Surrogate-model predictions

| crystal | symmetry | system | functional | remark | result |
|---|---|---|---|---|---|
| monoclinic HfO₂ | - | Siᵢ migration, charge state 0 | surrogate r2SCAN | - | migration barrier 2.25 eV |
| 4H-CSi | P6₃mc | complex of a lutetium dopant on a silicon site and an oxygen interstitial defect (Lu_Si–Oᵢ) | surrogate HSE06 | shallow levels aren't counted | (0/-1) CTL below the CBM 1.93 eV |
| InP | - | complex of a magnesium dopant on an indium site and a cobalt interstitial defect (Mg_In–Coᵢ) | surrogate HSE06 | - | association energy (neutral defects, energy released on pairing) 1.87 eV |
| MgO | Fm-3m | Re migration by the vacancy mechanism, rock-salt, on Mg's site, paired with a vacancy of Mg, charge -2 | estimated r2SCAN | - | migration barrier 2.82 eV |
| Al2O3 | C2/m | Nb migration by the vacancy mechanism, θ-phase, on Al's site, paired with a vacancy of Al, charge -1 | ML-r2SCAN | - | migration barrier 2.83 eV |
| tetragonal OSn | - | complex of a beryllium interstitial defect and an iron interstitial defect (Beᵢ–Feᵢ) | estimated HSE06 | - | association energy (Fermi energy at the valence band edge, energy released on pairing) -0.67 eV |
| c-In₂O₃ | - | complex of a chromium interstitial defect and a copper interstitial defect (Crᵢ–Cuᵢ) | estimated HSE06 | - | association energy (Crᵢ•• + Cuᵢ• → (Crᵢ-Cuᵢ)•••, energy released on pairing) -0.27 eV |
| zircon-type O₄SiZr | - | Znᵢ migration, charge state +2 | ML-r2SCAN | - | migration barrier 0.06 eV |